Surrogate-model predictions

{"compound": "Pt2Si3(0001) deposited on SrCaGe(100)", "method": "ML-predicted r²SCAN+rVV10", "remark": "this method failed a lab check: work of separation", "W_sep [J/m²]": 1.8}
{"compound": "NbP(001) deposited on Cr(110)", "method": "ML-predicted r²SCAN+rVV10", "W_sep [J/m²]": 3.82}